Crystal, Space group, Functional, Remark, Result
GaTi8Nb8Sb7O48, P1, ML-r²SCAN, -, bulk modulus K 108 GPa
a-Ge0.24Sb0.28Te0.32S0.16, -, ML-r2SCAN+D3, a learned potential made the glass, predicted electronic band gap ignoring tail states 1.09 eV